{"compound": "Ba2BiPdIr6", "space_group": "C2/m", "method": "ML-DFT-r2SCAN", "cohesive energy [eV/atom]": 5.58}
{"compound": "Sr2LaScBe2", "space_group": "C2", "method": "ML-DFT-r2SCAN", "cohesive energy [eV/atom]": 2.96}
{"compound": "Cr5Cd2N2", "space_group": "Ima2", "method": "ML-r2SCAN+rVV10", "cohesive energy [eV/atom]": 3.73}
{"compound": "Cu5SiSb", "space_group": "P4/mmm", "method": "ML-DFT-r2SCAN", "cohesive energy [eV/atom]": 3.77}
{"compound": "Sc4ZnGa3", "space_group": "Pmm2", "method": "ML-DFT-r2SCAN", "cohesive energy [eV/atom]": 3.87}
{"compound": "Ta3Mn2Ni5Bi5", "space_group": "Imm2", "method": "ML-DFT-r2SCAN", "cohesive energy [eV/atom]": 4.43}
{"compound": "NaMgSnH6", "space_group": "R-3m", "method": "ML-DFT-r2SCAN", "cohesive energy [eV/atom]": 2.33}
{"compound": "Cs3RbAs2O7", "space_group": "C2/m", "method": "ML-DFT-r2SCAN", "cohesive energy [eV/atom]": 4.00}
{"compound": "Sr7LiAl3Ga8Rh4", "space_group": "P-3m1", "method": "ML-DFT-r2SCAN", "cohesive energy [eV/atom]": 3.58}
{"compound": "MnMo2Te4", "space_group": "C2/m", "method": "ML-DFT-r2SCAN", "cohesive energy [eV/atom]": 3.72}
{"compound": "Nb8AlFe5BiRh23", "space_group": "Cm", "method": "ML-DFT-r2SCAN", "cohesive energy [eV/atom]": 5.87}
{"compound": "SrCrO4", "space_group": "Pnma", "method": "ML-DFT-r2SCAN", "cohesive energy [eV/atom]": 5.34}
{"compound": "ZnTeO3", "space_group": "Pnma", "method": "ML-DFT-r2SCAN", "cohesive energy [eV/atom]": 3.69}
{"compound": "La7Sb3Te3Se2", "space_group": "Cmc21", "method": "ML-r2SCAN+rVV10", "cohesive energy [eV/atom]": 5.23}
{"compound": "Ti4CSb2", "space_group": "Pbam", "method": "ML-DFT-r2SCAN", "cohesive energy [eV/atom]": 5.15}
{"compound": "Ac3Ni15CN7", "space_group": "P4/mmm", "method": "ML-DFT-r2SCAN", "cohesive energy [eV/atom]": 4.98}
{"compound": "Cu2Be3S4", "space_group": "P-4m2", "method": "ML-r2SCAN+rVV10", "cohesive energy [eV/atom]": 4.37}
{"compound": "CoSnAs", "space_group": "P21/c", "method": "ML-r2SCAN+rVV10", "cohesive energy [eV/atom]": 3.91}
{"compound": "Cs2Y12In3Cu2Se13", "space_group": "I4/mmm", "method": "ML-DFT-r2SCAN", "cohesive energy [eV/atom]": 4.76}
{"compound": "CsCa2P3O10", "space_group": "P21/m", "method": "ML-DFT-r2SCAN", "cohesive energy [eV/atom]": 5.59}
{"compound": "Fe6BeGa", "space_group": "P4/mmm", "method": "ML-DFT-r2SCAN", "cohesive energy [eV/atom]": 4.39}
{"compound": "Hf4Sc4AlCuAg6", "space_group": "Pmm2", "method": "ML-DFT-r2SCAN", "cohesive energy [eV/atom]": 4.30}
{"compound": "MgZnSnF8", "space_group": "Cmcm", "method": "ML-DFT-r2SCAN", "cohesive energy [eV/atom]": 4.19}
{"compound": "Mg3Zr3Ga5W3O21", "space_group": "P-1", "method": "ML-DFT-r2SCAN", "cohesive energy [eV/atom]": 5.98}